Surrogate-model predictions for possibly hypothetical materials

When an O₄WY(101) slab [I4₁/a, tetragonal] is calculated with ML-r²SCAN, the isotropic surface stress f (tensile positive) is 0.7 N/m.
We ran ML-r²SCAN on a (101̄0) slab of Mo₂B (dimolybdenum boride) [P3̄1m, trigonal] and found that its isotropic surface stress f (tensile positive) is 2.0 N/m.
We ran ML-r²SCAN on a (100) slab of RhSe₂ (rhodium diselenide) [Pa3̄, cubic] and found that its isotropic surface stress f (tensile positive) is 2.2 N/m.
When a Ba₂NbO₆Ru(210) slab [Fm3̄m, cubic] is calculated with ML-r²SCAN, the isotropic surface stress f (tensile positive) is -0.1 N/m.
When a Ga₂InSb₃(112) slab [I4̄m2, tetragonal] is calculated with ML-r2SCAN+rVV10, the isotropic surface stress f (tensile positive) is 0.5 N/m.
We ran ML-r²SCAN on a Pt₁₀Ru₅W₆(011̄) slab [P1, triclinic] and found that its isotropic surface stress f (tensile positive) is 3.5 N/m.
We ran ML-r²SCAN on an As₂CuO₈Ra₂(310) slab [C2/m, monoclinic] and found that its isotropic surface stress f (tensile positive) is 0.3 N/m.
We ran ML-r²SCAN on an Ag₆F₂₀Ga₂O₄Ti₃(001) slab [P1̄, triclinic] and found that its isotropic surface stress f (tensile positive) is -0.1 N/m.